# Learned estimates of DFT results for materials that may not exist (not simulated directly)

According to ML-DFT (r2SCAN), Ba4Ta2O9 in P-3c1 has a total (electronic + ionic) dielectric constant of 18.2.
According to ML-r2SCAN and HSE06, Sc3ThO7 in C2221 has a total (electronic + ionic) dielectric constant of 27.1.
According to ML-DFT (r2SCAN), NaMg2YSe4 in Pmn21 has a total (electronic + ionic) dielectric constant of 8.2.
According to ML-r2SCAN+U and HSE06, BaAgNiF6 in C2 has a total (electronic + ionic) dielectric constant of 7.6.